ML estimates for known or invented materials

ML-r²SCAN run on Eu2Ir2GaAl [Ibam] finished: interband ε_2 at 5 eV = 5.54
ML-r²SCAN run on Mg5Rh6As [Cmmm, orthorhombic] finished: interband ε_2 at 5 eV = 6.09
ML-r²SCAN run on ordered BaMg2Sn0.5Ge1.5 [P-4m2, tetragonal] finished: interband ε_2 at 5 eV = 5.68
ML-r²SCAN run on Hf2MnRh [Fm-3m, cubic] finished: interband ε_2 at 5 eV = 12.1
ML-r²SCAN run on ScMgZnSi [Pmmm, orthorhombic] finished: interband ε_2 at 5 eV = 9.5
ML-r²SCAN run on La3Al4Co4Sb9 [Immm, orthorhombic] finished: interband ε_2 at 5 eV = 10.6
ML-r²SCAN run on Ti12AlGa6AsC4 [C2, monoclinic] finished: interband ε_2 at 5 eV = 12.2
ML-r²SCAN run on Sc2ZrN3 [P-3m1, trigonal] finished: interband ε_2 at 5 eV = 5.75
ML-r²SCAN run on HfMnFe3Rh [Cmmm, orthorhombic] finished: interband ε_2 at 5 eV = 8.7
ML-r²SCAN run on CaYGePt6 [C2/m, monoclinic] finished: interband ε_2 at 5 eV = 6.71
ML-r2SCAN+rVV10 run on Hg5AlTe2 [I4/mmm, tetragonal] finished: interband ε_2 at 5 eV = 4.16
ML-r²SCAN run on V4Si2As6P3 [C2/m, monoclinic] finished: interband ε_2 at 5 eV = 15.5
ML-r²SCAN run on MoCo2In8 [Immm, orthorhombic] finished: interband ε_2 at 5 eV = 9.0
ML-r²SCAN run on SrZr2Ge2 [Fddd, orthorhombic] finished: interband ε_2 at 5 eV = 8.7
ML-r²SCAN run on Sr3Ca7Pd3Pt6 [C2, monoclinic] finished: interband ε_2 at 5 eV = 5.11
ML-r²SCAN run on Hf2Zr3Ti3BMo [P4/mmm, tetragonal] finished: interband ε_2 at 5 eV = 9.3
ML-r²SCAN run on NiZnIn4 [P4/mcc, tetragonal] finished: interband ε_2 at 5 eV = 3.20
ML-r²SCAN run on CrH [Fm-3m] finished: interband ε_2 at 5 eV = 6.78
ML-r²SCAN run on Rh5Ir4Cu [P4/mmm, tetragonal] finished: interband ε_2 at 5 eV = 4.70
ML-r²SCAN run on Ca3AuGe3 [C2/m] finished: interband ε_2 at 5 eV = 6.65
ML-r²SCAN run on MgNi2P4 [Cc, monoclinic] finished: interband ε_2 at 5 eV = 10.8
ML-r²SCAN run on Y2Rh5SnSi2 [P4/mbm, tetragonal] finished: interband ε_2 at 5 eV = 9.4
ML-r2SCAN+rVV10 run on AgSnBi2 [P4/nmm] finished: interband ε_2 at 5 eV = 3.89
ML-r²SCAN run on MgNbSbC [P-3m1, trigonal] finished: interband ε_2 at 5 eV = 11.4